# ML estimates for materials that may not exist (not first-principles results)

Mn3Nb on amorphous HfO2 | ML-DFT-r2SCAN (remark: a learned potential made the glass; this method failed a lab check) | gate electrode EWF: 3.88 eV
MoSe₂ monolayer/Zr(0001) | ML-r2SCAN+rVV10 with HSE06 band edges (remark: this method failed a lab check) | ΦBn: 0.72 eV